Co3Ga2Ge [P-6m2]
functional: ML-PBEsol
formation energy per atom: -0.25 eV per atom

Ca2H3Br [P-3m1]
functional: ML-r²SCAN
conduction-band effective mass: 0.69 m0